Estimates from a network trained on simulations for known or invented materials

amorphous Co72B28 oxide; ML-r²SCAN+rVV10 (remark: a learned potential made the glass); Young's modulus 88 GPa
amorphous As45Ge23Se32; ML-r²SCAN+rVV10 (remark: a learned potential made the glass); Young's modulus 26.2 GPa